Rough figures, taken from calculations and perturbed at random

{"compound": "ferroelectric orthorhombic HfO₂", "system": "F-O pair (F_O–Oᵢ)", "method": "approximate HSE06", "remark": "F_O–O_i(-1) has rearranged away from the named sites; the host may rearrange around F_O–O_i(-3)", "E(−/3−) - E_VBM [eV]": 5.37}